Surrogate-model predictions

We ran estimated r2SCAN+rVV10 on a W(111) (Im-3m)/FeCo(110) (Pm-3m) stack and found that its interface separation energy is 4.64 J/m^2. We ran estimated r2SCAN+rVV10 on a Be(0001) (P6_3/mmc)/KBiS2(10-14) (R-3m) stack (remark: this method failed a lab check: work of separation) and found that its interface separation energy is 0.78 J/m^2. When a La(110) (Fm-3m)/SrGa4(112) (I4/mmm) stack is calculated with estimated r2SCAN+rVV10, the interface separation energy is 1.91 J/m^2. We ran estimated r2SCAN+rVV10 on Pd(001) on LaInO3(001) (orthorhombic perovskite structure) (remark: this method failed a lab check: a work of adhesion's change between two substrates) and found that its work of interfacial separation per unit area is 1.68 J/m^2. We ran estimated r2SCAN+rVV10 on Os(0001) on HfO2(100) (polar orthorhombic hafnia structure) (remark: this method failed a lab check: a work of adhesion's change between two substrates) and found that its work of interfacial separation per unit area is 1.74 J/m^2. When Fm-3m TbTe(100) on P63/mmc C(0001) is calculated with estimated r2SCAN+rVV10, the interface separation energy is 0.17 J/m^2. We ran estimated r2SCAN+rVV10 on a V5Si3(101) (I4/mcm)/LaZn5(11-21) (P6/mmm) stack and found that its interface separation energy is 3.5 J/m^2. When a NbN(10-12) (P-6m2)/CuAlO2(10-10) (P6_3/mmc) stack is calculated with estimated r2SCAN+rVV10 (remark: this method failed a lab check: work of separation), the interface separation energy is 2.31 J/m^2. We ran estimated r2SCAN+rVV10 on a HoMg(110) (Pm-3m)/Sc2C(01-11) (P-3m1) stack and found that its interface separation energy is 2.03 J/m^2. We ran estimated r2SCAN+rVV10 on an Y3Ge4(001) (Cmcm)/Zr5Si3(10-10) (P6_3/mcm) stack and found that its interface separation energy is 2.55 J/m^2. We ran estimated r2SCAN+rVV10 on P-31m Ta2N(11-2-1) on P63/mmc TaS2(0001) and found that its interface separation energy is 2.3 J/m^2. We ran estimated r2SCAN+rVV10 on P6/mmm LaGa2(10-11) on I-42d CdSnAs2(110) (remark: this method failed a lab check: work of separation) and found that its interface separation energy is 1.41 J/m^2. When a Cr2AlC(0001) (P6_3/mmc)/Zr3O(0001) (R-3c) stack is calculated with estimated r2SCAN+rVV10, the interface separation energy is 4.82 J/m^2. When P63/mmc Pt2Si3(10-10) on Cmc21 Sr2Nb2O7(010) is calculated with estimated r2SCAN+rVV10 (remark: this method failed a lab check: work of separation), the interface separation energy is 0.92 J/m^2. When a GaSb(111)A (F-43m)/PbSe(111) (Fm-3m) stack is calculated with estimated r2SCAN+rVV10, the interface separation energy is 0.59 J/m^2. When a LaZn(110) (Pm-3m)/AgCuS(110) (Cmcm) stack is calculated with estimated r2SCAN+rVV10 (remark: this method failed a lab check: work of separation), the interface separation energy is 2.2 J/m^2. When a Co2MnGe(100) (Fm-3m)/LaRh(111) (Cmcm) stack is calculated with estimated r2SCAN+rVV10, the interface separation energy is 3.22 J/m^2. We ran estimated r2SCAN+rVV10 on a Cu2CdSiTe4(001) (I-42m)/SiC(100) (F-43m) stack and found that its interface separation energy is 2.22 J/m^2. When a Pd7Se2(001) (P2_1/c)/KSnAs(10-10) (P6_3mc) stack is calculated with estimated r2SCAN+rVV10 (remark: this method failed a lab check: work of separation), the interface separation energy is 1.44 J/m^2. We ran estimated r2SCAN+rVV10 on a Cs2ZrCl6(111) (Fm-3m)/CaO2H2(0001) (P-3m1) stack and found that its interface separation energy is 0.3 J/m^2. We ran estimated r2SCAN+rVV10 on Fm-3m Cu(111) on I4/mmm Ca4Bi2O(001) (remark: this method failed a lab check: work of separation) and found that its interface separation energy is 1.28 J/m^2. When the Re(0001)–CaO(110) (rock salt type) interface is calculated with estimated r2SCAN+rVV10 (remark: this method failed a lab check: a work of adhesion's change between two substrates), the work of interfacial separation per unit area is 1.65 J/m^2. We ran estimated r2SCAN+rVV10 on the La(111)–Ta-ended TaN(0001) (tungsten carbide structure) interface (remark: this method has passed no lab check, and failed one on pairs that react) and found that its work of interfacial separation per unit area is 3.14 J/m^2. When Fm-3m InTe(111) on P63/mmc Re(0001) is calculated with estimated r2SCAN+rVV10, the interface separation energy is 2.03 J/m^2. We ran estimated r2SCAN+rVV10 on a FeAs2(001) (Pnnm)/CsICl2(01-12) (R-3m) stack and found that its interface separation energy is 1.02 J/m^2. When a NiAl(110) (Pm-3m)/Co2MnSi(111) (Fm-3m) stack is calculated with estimated r2SCAN+rVV10, the interface separation energy is 3.47 J/m^2. When a HfN(100) (Fm-3m)/Si(111) (Fd-3m) stack is calculated with estimated r2SCAN+rVV10 (remark: this method failed a lab check: work of separation), the interface separation energy is 2.47 J/m^2. When a Ti(10-10) (P6_3/mmc)/CaGa4O7(100) (C2/c) stack is calculated with estimated r2SCAN+rVV10 (remark: this method failed a lab check: work of separation), the interface separation energy is 4.05 J/m^2. When R-3c TeO3(0001) on R-3m Sr3V2O8(0001) is calculated with estimated r2SCAN+rVV10, the interface separation energy is 1.13 J/m^2. We ran estimated r2SCAN+rVV10 on a NbAu2(10-10) (P6/mmm)/Fe4N(100) (Pm-3m) stack and found that its interface separation energy is 5.1 J/m^2. When a LaZn(110) (Pm-3m)/Nb3B4(001) (Immm) stack is calculated with estimated r2SCAN+rVV10, the interface separation energy is 3.25 J/m^2. We ran estimated r2SCAN+rVV10 on a Pb(100) (Fm-3m)/SrHfO3(010) (Pnma) stack (remark: this method failed a lab check: work of separation) and found that its interface separation energy is 0.61 J/m^2.